{"compound": "a-Hf₇₀Co₁₁B₁₅Ta₄", "method": "ML-r2SCAN", "remark": "a learned potential made the glass", "mass density (ρ) [g cm⁻³]": 13.19}